Approximate values: calculated results with some random noise added.

The relative energy of the most stable configuration found at 4.28 Å separation (q = 0, closest pair set to zero) obtained with approximate r2SCAN meta-GGA for nitrogen on the oxygen site paired with silicon on the indium site in bixbyite diindium trioxide (Ia-3, no. 206) is about 0.21 eV.
With exchange and correlation described by approximate r2SCAN meta-GGA, the highest solute-jump saddle-point energy E_sp for diffusion of gallium-site hafnium via gallium vacancies in wurtzite gallium mononitride (P6_3mc, no. 186, -2 charge state) is about 1.82 eV.
If you need the conduction band offset ΔE_c (positive if lower in ZrO2) for polar orthorhombic zirconia(110) with a cubic VFeSb(110) overlayer, approximate r2SCAN+rVV10 with HSE06 band edges gives about -0.05 eV.
The approximate HSE06 hybrid DFT impurity segregation energy (interface minus bulk In0.5Ga0.5P) for the Te-for-As or Te-for-P substitution at the heterointerface of In0.5Ga0.5P on (001)-oriented GaAs (incorporated dose: 1.56x10^14 at/cm2) is 0.02 eV.
For reference, the approximate r2SCAN meta-GGA impurity segregation energy (interface minus bulk GaAs) for Sb_As at the AlAs/GaAs(001) interface (incorporated dose: 0.78x10^14 at/cm2) is about -0.03 eV.
Approximate r2SCAN meta-GGA (+2/+1) level relative to the valence band maximum for Ti on Al's site next to Y on Al's site in α-Al2O3 (R-3c): -0.65 eV.
Approximate r2SCAN+rVV10 with HSE06 band edges predicts the valence band offset ΔE_v (positive if lower in ZrSeS) for ZrSeS on MoTeS (remark: this method failed a lab check: barrier for holes) to be about 0.4 eV.
In the approximate r2SCAN meta-GGA description of Be in place of Ge or Si at the interface of Ge on Si(001) (1.69×10¹⁴ per cm²), the partition energy ΔE_part (in Ge relative to in Si) is -1.36 eV.
According to approximate r2SCAN meta-GGA, the impurity energy on the N sublattice in the first atomic plane of In0.25Ga0.75N, referenced to the principal interfacial site for P_N at the In0.25Ga0.75N/GaN(0001) interface (incorporated dose: 2.85x10^14 at/cm2) equals 0.00 eV.
In this work, the valence band offset ΔE_v (positive if lower in Sr4As2O) for tetragonal Sr4As2O(101) with a rhombohedral GST124(0001) overlayer at the approximate r2SCAN+rVV10 with HSE06 band edges level is -0.02 eV.
